## Y2SnO7C (No. 2)
ML-r²SCAN results
static dielectric constant ε0: 12.8